Estimated by a model fitted to DFT

Formula, Theory, Remark, Work of separation per unit area [J/m^2]
trigonal La2O3(0001) on a Sr4P2O(110) substrate, estimated r2SCAN+rVV10, -, 0.5
ScSi(111) on a RbTbSe2(10-11) substrate, estimated r2SCAN+rVV10, this method failed a lab check: work of separation, 0.6
Cmcm ZrSi(010) on Im-3m K(100), estimated r2SCAN+rVV10, -, 1
PdSi(011) on a ZrMo2(100) substrate, estimated r2SCAN+rVV10, -, 4.4
VB(010) on a rhombohedral GeTe(11-20) substrate, estimated r2SCAN+rVV10, this method failed a lab check: work of separation, 3.4